Rough figures, taken from calculations and perturbed at random

With approximate HSE06, we obtain for a complex of fluorine substituting for oxygen and a Sn_Ga substitution in β-Ga2O3 (C2/m) a thermodynamic charge transition level (+2/0) from the valence band of 3.58 eV.

With approximate HSE06, we obtain for C at a site normally held by Ga with the C-on-Ga substitution as its nearest neighbour in wurtzite GaN a transition level above valence band (-1/-2) of 2.95 eV.

With approximate HSE06, we obtain for substitutional As on the Si sublattice next to Sn on the Si site in α-quartz SiO2 (remark: the host may rearrange around As_Si–Sn_Si(-1)) a transition level for +1/-1 relative to the VBM of 4.18 eV.

Calculations on substitutional F on the O site adjacent to the O monovacancy in bixbyite Y2O3 with approximate HSE06 yield a location of ε(+2/+1) above the valence band edge of 3.83 eV.

Calculations on the V_Hf-H_i complex in HfZrO4 (Pc) (an ordered alloy) with approximate HSE06 (remark: the host may rearrange around v_Hf–H_i(0)) yield a ε(0/-1) referenced to the valence band edge of 1.5 eV.

Calculations on Zn on In's site next to Zn on In's site in bixbyite In2O3 (Ia-3) with approximate HSE06 (remark: the host may rearrange around Zn_In–Zn_In(+2); the host may rearrange around Zn_In–Zn_In(+1)) yield a thermodynamic +2/+1 level above the valence band of 0.07 eV.

With approximate HSE06, we obtain for the Li_Zn-V_In pair in InGaZnO4 (P2/m) (an ordered alloy) (remark: Li_Zn–v_In(+1) can rearrange into a lower defect; the host may rearrange around Li_Zn–v_In(+1); a lower state of Li_Zn–v_In(+1) may be missing; Li_Zn–v_In(0) can rearrange into a lower defect; the host may rearrange around Li_Zn–v_In(0); Li_Zn–v_In can rearrange into a lower defect) a +1/0 thermodynamic level (from VBM) of 0.75 eV.

With approximate HSE06, we obtain for the first-neighbour pair formed by the Si-on-Zn substitution and F on the O sublattice in wurtzite ZnO (remark: F_O–Si_Zn(+1) has rearranged away from the named sites; at or just beyond a band edge in HSE06) a (+3/+1) level measured from the valence band maximum of 2.79 eV.

With approximate HSE06, we obtain for C on Al's site next to Zr on Al's site in alpha-Al2O3 (R-3c) (remark: C_Al–Zr_Al(0) has rearranged away from the named sites) an energy of the +2/0 transition above the valence band top of 4.35 eV.

With approximate HSE06, we obtain for a complex of In at a Hf site and substitutional Ti on the Hf sublattice in monoclinic HfO2 (P21/c) a ε(-1/-2) above the valence band maximum of 3.78 eV.

With approximate HSE06, we obtain for the nearest-neighbour pair of a vacant C site and a vacant Si site in 4H-SiC a (0/-1) level measured from the valence band maximum of 2.24 eV.

Calculations on the C_N substitutional defect paired with the H_i defect at nearest-neighbour distance in β-Si3N4 with approximate HSE06 yield a transition level above valence band (+2/0) of 0.14 eV.